Estimated by a model fitted to DFT

{"formula": "I4/mcm SrS2(112) on Cmce LaOS(201)", "xc": "ML-predicted r2SCAN+rVV10", "ideal work of separation [J/m2]": 0.84}
{"formula": "orthorhombic PtGe2 (010)/tetragonal Ca4Sb2O (001)", "xc": "ML-predicted r2SCAN+rVV10", "remark": "this method failed a lab check: work of separation", "ideal work of separation [J/m2]": 0.94}